At the ML-r2SCAN+rVV10 level, a single platinum impurity atom in rhombohedral Bi in R-3m shows a solution energy relative to the elemental solute of 0.73 eV.
At the ML-r2SCAN+rVV10 level, a PdBi₂ contact to ML GeS shows an energy per unit area to separate the interface into unrelaxed slabs of 0.40 J m-2.
According to ML-r2SCAN meta-GGA, rhombohedral La₃In₈Pd₁₀ in R-3m has a Drude plasma frequency of 3.62 eV.
At the ML-r2SCAN meta-GGA level, Ag2MgGeSeO3 in Cm (at 300 K) shows an isotopically pure lattice thermal conductivity of 0.86 W/(m K).
According to ML-r2SCAN meta-GGA, the interchange of one Re atom and one Ta atom in cubic TaRe₃C in Pm-3m (charge: 0) has a site-exchange energy for two neighboring atoms of 1.97 eV.
At the ML-r2SCAN and r2SCAN+rVV10 level, Hf(CO3)2 in P21/c shows a static k value of 9.5.
According to ML-r2SCAN+rVV10 with HSE06 band edges, a Tm-on-Ga substitution in orthorhombic Ba₂YGaTe₅ in Cmc2₁ (growth conditions giving the lowest defect formation energy) (remark: further charges may be stable) has a formation energy ΔEf with the Fermi level at the center of the bandgap of 0.60 eV.
According to ML-r2SCAN+rVV10, Ti₂C (111) (Fd-3m) covered by Ag (111) (Fm-3m) (remark: this method failed a lab check) has an ideal work of separation (W_sep) of 3.29 J m-2.
According to ML-r2SCAN meta-GGA, GeSbSeS glass (atomic ratio Ge:Sb:Se:S = 14:9:52:25) (remark: a learned potential made the glass) has a low-frequency dielectric constant of 9.4.
At the ML-r2SCAN+rVV10 level, a Sn (101) contact to ML GeSe shows an energy per unit area to separate the interface into unrelaxed slabs of 0.51 J m-2.
At the ML-r2SCAN+rVV10 level, a Mo (100) contact to ML Sb₂Te₃ shows an energy per unit area to separate the interface into unrelaxed slabs of 4.07 J m-2.
According to ML-r2SCAN meta-GGA, the (211) surface of tetragonal La₇Ni₁₆ in I-42m has an E_surf of 1.22 J m-2.
According to ML-r2SCAN+rVV10, ZnTeSeS glass (atomic ratio Zn:Te:Se:S = 14:22:60:4) (remark: a learned potential made the glass) has a density (d) of 4.78 g/cm³.
At the ML-r2SCAN+rVV10 with HSE06 band edges level, YH₂ (111) (Fm-3m) on top of Cd₂GeAs₄ (001) (Pnma) (remark: this method failed a lab check) shows an electron barrier height of 0.50 eV.
According to ML-HSE06 hybrid DFT, Si–Mg–Sr–O glass (18.4 at.% Si, 13.9 at.% Mg, 8.6 at.% Sr and 59.2 at.% O) (remark: a learned potential made the glass) has an estimated gap with tail states of 5.35 eV.
According to ML-r2SCAN+rVV10, P-3m1 ZrSe2(0001) on P63mc ZnO(0001)A (remark: this method failed a lab check) has an ideal work of separation (W_sep) of 1.10 J m-2.
According to ML-r2SCAN meta-GGA, a neutral La vacancy in CaLaMnSbO6 in Pc (La-rich) has a defect formation energy of 9.18 eV.
At the ML-r2SCAN+rVV10 level, Sr₄P₂O (101) (I4/mmm) covered by WN (10-12) (P-6m2) (remark: this method failed a lab check) shows an ideal work of separation (W_sep) of 2.08 J m-2.
According to ML-r2SCAN+rVV10, Pm-3m SrMg(100) on P6/mmm SrAg5(0001) (remark: this method failed a lab check) has an ideal work of separation (W_sep) of 1.90 J m-2.
According to ML-r2SCAN, from the Fermi surface, Al3As2Zn in Fddd has a mean free-carrier plasma frequency ωpl of 3.72 eV.
According to ML-r2SCAN meta-GGA, Pd9Bi2Sn in P4/mmm has a Drude plasma frequency of 3.55 eV.
At the ML-r2SCAN meta-GGA level, a single cobalt impurity atom in cubic Ag in Fm-3m shows a solution energy relative to the elemental solute of 1.19 eV.
According to ML-r2SCAN+U, orthorhombic V₃O₄N in Cmcm has a G-modulus of 85 GPa.
At the ML-r2SCAN+rVV10 level, rhombohedral ordered GeTe₀.₇₅S₀.₂₅ in R-3m shows a formation energy of -0.05 eV atom⁻¹.